Estimated by a model fitted to DFT

At the ML-r2SCAN+rVV10 level, a ThRh3(111)/Ag(111) stack shows a work of separation of 2.81 J/m². According to ML-r2SCAN+rVV10, a Ni3Se2(10-11)/Sr2PdO3(001) stack (remark: this method failed a lab check: work of separation) has a work of separation of 0.51 J/m². According to ML-r2SCAN+rVV10, F-43m ZrCoBi(110) on Pa-3 RuTe2(100) has a work of separation of 1.79 J/m². According to ML-r2SCAN+rVV10, an Ag(100)/Nb3Ge(110) stack has a work of separation of 2.76 J/m². According to ML-r2SCAN+rVV10, C2/m Ni3Sn4(100) on Fm-3m Rh2P(110) has a work of separation of 2.74 J/m². At the ML-r2SCAN+rVV10 level, a WC(11-20)/YH2(110) stack shows a work of separation of 3.58 J/m². According to ML-r2SCAN+rVV10, a NdZn(110)/Sc2S3(001) stack (remark: this method failed a lab check: work of separation) has a work of separation of 1.62 J/m². At the ML-r2SCAN+rVV10 level, a Nb3B4(001)/Ir(110) stack shows a work of separation of 5.46 J/m². At the ML-r2SCAN+rVV10 level, a Nb2C(100)/Ti2O3(0001) stack shows a work of separation of 3.73 J/m². According to ML-r2SCAN+rVV10, a ScF3(110)/AgAlSe2(110) stack has a work of separation of 0.9 J/m². According to ML-r2SCAN+rVV10, Fm-3m YSe(100) on I41/amd ZrSiO4(110) (remark: this method failed a lab check: work of separation) has a work of separation of 0.85 J/m². At the ML-r2SCAN+rVV10 level, TiN(001) deposited on β-gallia-structured Al2O3(100) (remark: this method failed a lab check: a work of adhesion's change between two substrates) shows a work of separation of 0.61 J/m². At the ML-r2SCAN+rVV10 level, a MoC(10-10)/ZnTe(110) stack (remark: this method failed a lab check: work of separation) shows a work of separation of 1.02 J/m². At the ML-r2SCAN+rVV10 level, Hf(0001) deposited on VC(110) (remark: this method has passed no lab check, and failed one on pairs that react) shows a work of separation of 5.9 J/m². According to ML-r2SCAN+rVV10, a ZrTe(11-20)/CaHI(001) stack (remark: this method failed a lab check: work of separation) has a work of separation of 0.27 J/m². At the ML-r2SCAN+rVV10 level, a TbMg(100)/YN(100) stack (remark: this method failed a lab check: work of separation) shows a work of separation of 1.72 J/m².